| Compound | Method | Remark | Result |
|---|---|---|---|
| Pd(110)/1L WSSe (Se side down) junction | ML-r²SCAN+rVV10 with HSE06 band edges | this method failed a lab check | n-type SBH 1.23 eV |
| film of tetragonal BaCu2O2(100) on hexagonal BaAgSb(0001) | ML-r²SCAN+rVV10 | this method failed a lab check | W_sep 1.05 J/m^2 |